Estimated by a model fitted to DFT

Calculations on Rh(110)/ZrN(100) with estimated r2SCAN+rVV10 yield a work of separation of 3.48 J/m². With estimated r2SCAN+rVV10, we obtain for BaO(100)/BaMoO4(112) a work of separation of 0.6 J/m². Calculations on Ti3AlN(110)/Na(100) with estimated r2SCAN+rVV10 yield a work of separation of 0.99 J/m². With estimated r2SCAN+rVV10, we obtain for Ge4As2Te7(0001)/Cs2SnCl6(111) a work of separation of 0.22 J/m². Calculations on Y5Ge3(10-10)/LaMg2(110) with estimated r2SCAN+rVV10 yield a work of separation of 2.35 J/m². Calculations on Rh(111)/TlBiTe2(0001) with estimated r2SCAN+rVV10 (remark: this method failed a lab check: work of separation) yield a work of separation of 1 J/m². Calculations on Sc2Si2O7(010)/ZnF2(110) with estimated r2SCAN+rVV10 yield a work of separation of 0.96 J/m². With estimated r2SCAN+rVV10, we obtain for In6WO12(0001)/SrMg2Sb2(0001) a work of separation of 0.98 J/m². Calculations on Ca(001)/W-terminated WC(0001) (tungsten carbide type) with estimated r2SCAN+rVV10 (remark: this method has passed no lab check, and failed one on pairs that react) yield a work of separation of 2.11 J/m². With estimated r2SCAN+rVV10, we obtain for Mo3Si(110)/Ca3BiN(110) (remark: this method failed a lab check: work of separation) a work of separation of 2.75 J/m². Calculations on Pm-3n V3Sn(100) on P63mc Ru7B3(10-10) with estimated r2SCAN+rVV10 yield a work of separation of 5.31 J/m². Calculations on Ni3Si(110)/CdCl2(0001) with estimated r2SCAN+rVV10 (remark: this method failed a lab check: work of separation) yield a work of separation of 0.78 J/m². Calculations on SrGa4(101)/Cr(110) with estimated r2SCAN+rVV10 yield a work of separation of 2.84 J/m². With estimated r2SCAN+rVV10, we obtain for P4/nmm PaAs2(001) on Pm-3m KZnF3(100) (remark: this method failed a lab check: work of separation) a work of separation of 1.16 J/m². Calculations on PrScO3(001)/LaCuOS(102) with estimated r2SCAN+rVV10 yield a work of separation of 1.19 J/m². With estimated r2SCAN+rVV10, we obtain for VTc(110)/SiC(110) [F-43m] (remark: this method failed a lab check: work of separation) a work of separation of 5.01 J/m². Calculations on Cmcm ZrSi2(010) on Cmcm InPO4(011) with estimated r2SCAN+rVV10 (remark: this method failed a lab check: work of separation) yield a work of separation of 2.4 J/m². With estimated r2SCAN+rVV10, we obtain for P6422 TaSi2(10-10) on Pnma Sb2Se3(100) (remark: this method failed a lab check: work of separation) a work of separation of 1.62 J/m². With estimated r2SCAN+rVV10, we obtain for P-4m2 InGaSb2(112) [zincblende (110)] on P-4m2 CdZnTe2(112) [zincblende (110)] a work of separation of 0.99 J/m². With estimated r2SCAN+rVV10, we obtain for BeS(110)/GaSb(110) a work of separation of 0.21 J/m². With estimated r2SCAN+rVV10, we obtain for NaCl(110)/Co3O4(110) a work of separation of 0.89 J/m². With estimated r2SCAN+rVV10, we obtain for Cs2PtCl6(111)/RbDyO2(0001) a work of separation of 0.44 J/m². With estimated r2SCAN+rVV10, we obtain for Cmce Ga(100) on P-3m1 TiTe2(0001) a work of separation of 0.5 J/m². Calculations on CaGeN2(001)/BiO2(100) with estimated r2SCAN+rVV10 yield a work of separation of 2.05 J/m².